Estimates, from a fitted model

# ML-estimated lattice thermal conductivity [W/mK]
LiLuSn = 5.3
Sr2YbIrO6 = 2.34
R-3m Cu0.01Bi2Te2.1Se0.9 = 0.93
Ca8ZnIn4P10 = 1.75
Yb0.9Eu0.1Mg2Sb2 = 2.50
B7Ru2 = 31.6
TbAgTeSe = 0.80
KGa0.98In0.02Sb4 = 1.04
MgSnP2 = 14.3
CdSiSb2 = 4.26
P-3m1 CuRh2Se2.33Te1.67 = 4.06
Ca0.931Yb0.049Fe4Sb12.08 = 1.49
P4/nmm LaAg0.25Au0.75Sb2 = 1.75
YbCa2Ga2 = 2.84
Fe0.28Cr0.72Sb2 = 2.40
RbYSO = 3.69
As2Co2Ni = 5.3
Ca2Nb1.98Ta0.02O7 = 1.99
Ca3GaP3 = 2.45
NaCaSb = 1.66
Ba0.92Fe3.92Ru0.08Sb12.04 = 1.87
Sr0.94Fe3.8Co0.2Sb12.08 = 1.64
Ag0.97InCd0.03Se2 = 0.485
Ca2BeP2 = 3.58